At the ML-r2SCAN level, GeZrPd4Fe2 (P-6m2, No. 187) shows a bandwidth of hyperbolic dispersion of 0.000 eV.
At the ML-r2SCAN level, MoPr2N2 (P4_2/mnm, No. 136) shows a bandwidth of hyperbolic dispersion of 0.000 eV.
According to ML-r2SCAN, VNpSb (I4/mmm, No. 139) has a bandwidth of hyperbolic dispersion of 0.000 eV.
At the ML-r²SCAN+rVV10 level, Sr3I (Cmcm, No. 63) shows a bandwidth of hyperbolic dispersion of 0.001 eV.